crystal & space group & functional & remark & result \\
\hline
NaBaAlTeO₆ & P4/nmm, tetragonal & ML-r²SCAN & without LO-TO splitting & ω_max(Γ) 790 cm^-1 \\
Rb₃OI & Pm, monoclinic & ML-r²SCAN & - & formation enthalpy -1.34 eV/atom \\
Os (0001)/monolayer InSe junction & - & ML-r2SCAN+rVV10 with HSE06 band edges & this method failed a lab check & n-type Schottky barrier height 0.74 eV \\
amorphous Ti1O1.22N0.52 on Si & - & ML-r2SCAN with hybrid band edges & a learned potential made the glass; this method failed a lab check & barrier height for electrons going from the semiconductor to the insulator -0.16 eV \\
amorphous Ti₇₉O₇H₁₄ (at.%, 2.153 g/cc) & - & ML-r²SCAN & a learned potential made the glass & static dielectric constant 15.6 \\
Pnma Li3PO4(101) on R-3c LaAlO3(10-14) & - & ML-r2SCAN+rVV10 with HSE06 band edges & - & barrier height for holes going from the film to the substrate -0.97 eV \\
NbSbSe₄ & C2/m, monoclinic & ML-r2SCAN+rVV10 & - & predicted band gap 0.00 eV \\
Fr₂EuAgBr₆ & Fm-3m, cubic & ML-r2SCAN+rVV10 & - & incompressibility 27.6 GPa \\